Estimates, from a fitted model

For each compound: ML-estimated index of refraction; ML-estimated band gap energy [eV]; ML-estimated dielectric constant; ML-estimated volume per atom V₀ [Å³]
Sc2GeBr2 [#166] 3.1, 0.74, 17.2, 25.0
LiHgCl3H4O2 1.7, 4.22, 7.8, 14.83
ZnKCl3 1.6, 6.01, 7.1, 26.3
N2H8TeI6 2.3, 1.63, 7.3, 21.9
MnPH4O3 [#57] 1.7, 4.80, 6.4, 10.09
MoCr6Mg4Rb4O26 1.9, 2.37, 6.7, 16.02
Rb2Cd2Se3O12 1.7, 4.14, 7.3, 16.12
Ir2BiNbO8 [#61] 2.5, 1.05, 33.1, 12.10
Cu0.3SiAg7.7Te6 3.2, 0.81, 15.4, 25.4
Pb0.589Cd0.219Hg0.073Sr0.119F2 1.7, 5.06, 19.9, 15.63
Zn2SrF6 1.4, 8.18, 7.4, 13.81
Pb0.552Ba0.273Sr0.1312Ca0.0437F2 1.7, 5.46, 20.0, 17.02
Sc2Ca3H12O12 1.7, 6.00, 10.7, 9.28
TiMgSe3 3.4, 0.69, 31.8, 21.9
N2H8SnBr6 1.8, 2.87, 6.1, 17.50
CoMn2H4Se4Br2 [#99] 2.3, 2.18, 9.1, 19.51
Mn2Li2H8S3O12 1.6, 5.64, 6.9, 9.97
CsPbBr2.72Cl0.28 2.0, 2.38, 24.5, 38.5
Ba2GeO4 1.8, 5.10, 14.3, 17.03
AuY4LiS8 2.5, 1.99, 15.1, 21.5
Na2SeOF4 1.4, 5.74, 5.4, 14.39
Sn2KCl5 2.0, 3.86, 19.5, 28.4
K2Zn2S1.23Cr1.77O12 [P213] 1.8, 2.48, 6.6, 14.78
MnCdO3 2.6, 1.88, 20.4, 10.87
Cu2HgBr3.2I0.8 2.3, 2.15, 8.3, 28.1
La2SrF8 1.5, 9.02, 10.6, 14.57
Rb3LuAs2O8 1.7, 5.26, 9.2, 16.98
Eu6Pb8OF32 1.7, 4.21, 14.3, 15.16
MgH2CClO3 1.6, 4.84, 5.4, 11.51
PrAgSe2 3.0, 1.58, 18.5, 25.2
K3NaCaCl6 [R-3c] 1.5, 7.49, 6.1, 27.8
CdN2H6I2 1.8, 3.52, 6.9, 16.67